Surrogate-model predictions

ML-HSE06 gives an extra F atom between lattice sites and substitutional Sc on the C site on neighbouring sites in diamond a neutral binding energy of 3.83 eV.

ML-predicted HSE06 predicts that a complex of C on the O site and a Na interstitial in m-HfO2 has a binding energy with pair and constituents neutral of 3.25 eV.